Machine-learning estimates, not calculations

crystal & method & remark & ideal work of separation [J/m^2] \\
\hline
B-terminated HfB$_{2}$(0001) covered by Ir(001) & ML-estimated r2SCAN+rVV10 & this method has passed no lab check, and failed one on pairs that react & 5.4 \\
Th$_{2}$N$_{2}$Te(101)/Tb$_{2}$O$_{2}$Te(101) & ML-estimated r2SCAN+rVV10 & - & 1.98 \\
CoPt(101)/NbRu(111) & ML-estimated r2SCAN+rVV10 & - & 4.41 \\
CuSe$_{2}$(010)/GeSb$_{2}$Te$_{4}$(0001) & ML-estimated r2SCAN+rVV10 & this method failed a lab check: work of separation & 0.32 \\
P41212 Ti5Si4(101) on I-42d SiO2(001) & ML-estimated r2SCAN+rVV10 & this method failed a lab check: work of separation & 2.4 \\
TmIn$_{3}$(111)/Tm(0001) & ML-estimated r2SCAN+rVV10 & - & 2.47 \\
NbIr$_{3}$(110)/FeAs$_{2}$(010) & ML-estimated r2SCAN+rVV10 & this method failed a lab check: work of separation & 3.17 \\
cubic TaN(100)/LaPb$_{3}$(100) & ML-estimated r2SCAN+rVV10 & - & 1.32 \\
Nb$_{3}$Sn(100)/LaBi(100) & ML-estimated r2SCAN+rVV10 & - & 1.72 \\
W$_{2}$C(111) covered by Pt(001) & ML-estimated r2SCAN+rVV10 & this method has passed no lab check, and failed one on pairs that react & 4.53 \\
AlGa$_{3}$N$_{4}$(010) [wurtzite (11-20)]/SrSb$_{2}$O$_{6}$(10-12) & ML-estimated r2SCAN+rVV10 & - & 1.78 \\
Pm-3m TiTc(100) on Pmn21 Cu2ZnSiS4(010) & ML-estimated r2SCAN+rVV10 & this method failed a lab check: work of separation & 2.05 \\
ThN(100)/Ti$_{5}$Si$_{3}$(10-10) & ML-estimated r2SCAN+rVV10 & - & 2.97 \\
Ru(10-10)/YF$_{3}$(010) & ML-estimated r2SCAN+rVV10 & this method failed a lab check: work of separation & 0.62 \\
Fm-3m Cu(100) on Pnma Co2Si(100) & ML-estimated r2SCAN+rVV10 & - & 3.78 \\
HfH$_{2}$(101)/CaMg$_{2}$Bi$_{2}$(0001) & ML-estimated r2SCAN+rVV10 & this method failed a lab check: work of separation & 0.96 \\
HfTe$_{3}$(001)/Hf$_{5}$Ge$_{3}$(10-11) & ML-estimated r2SCAN+rVV10 & - & 1.97 \\
Ir$_{3}$Si$_{4}$(100)/BaTe$_{2}$(101) & ML-estimated r2SCAN+rVV10 & this method failed a lab check: work of separation & 1.56 \\
Mo$_{2}$C(110) covered by Ir(001) & ML-estimated r2SCAN+rVV10 & this method has passed no lab check, and failed one on pairs that react & 5.4 \\
Ni$_{3}$N(11-21)/PaN(111) & ML-estimated r2SCAN+rVV10 & - & 5.74 \\
LaMg$_{2}$(111)/Ir$_{3}$Si(101) & ML-estimated r2SCAN+rVV10 & - & 3.74 \\
GdScO$_{3}$(001)/BeS(110) & ML-estimated r2SCAN+rVV10 & - & 1.45 \\
LuNiSb(110)/TiO$_{2}$(110) (P4$_{2}$/mnm) & ML-estimated r2SCAN+rVV10 & - & 1.74 \\
Hf$_{3}$Te$_{2}$(001)/CoSn$_{2}$(110) & ML-estimated r2SCAN+rVV10 & - & 0.42 \\